1. rhombohedral MgTiN2 (R-3m, #166): ML-GGA-PBEsol shear modulus μ 167 GPa
2. cubic ScHfTi4 (F-43m, #216): ML-r²SCAN shear modulus μ 38.7 GPa